# Output of a DFT surrogate for real and hypothetical materials

trigonal Ca2Ra3Ba3Se4S4 [P31m] was studied in ML-r2SCAN+rVV10, where its formation energy per atom equals -2.30 eV per atom.
Within ML-r²SCAN, F in Ni at 800 K is found to have a grain-boundary segregation free energy ΔG_seg of -1.42 eV.
Within ML-HSE, monoclinic Mo2Sc3LiO11 [C2/m] is found to have a predicted Eg of 4.24 eV.
monoclinic NaCs2BAs2 [C2/m] was studied in ML-r2SCAN+rVV10, where its static εr equals 8.6.
Within ML-r²SCAN, Sn dissolved in Co (hcp) at 900 K is found to have a grain-boundary segregation free energy ΔG_seg of -0.55 eV.
Within ML-r2SCAN+rVV10, ruthenium dioxide (110)/1L-MoSe2 is found to have a Wad (unrelaxed) of 0.42 J/m2.
The (10-1) surface of VGe2 [P2/m] was studied in ML-r2SCAN+rVV10, where its work function φ equals 4.45 eV.
amorphous Te0.53Ge0.24Se0.23 was studied in ML-r2SCAN+rVV10 (remark: a learned potential made the glass), where its formation energy equals -0.01 eV per atom.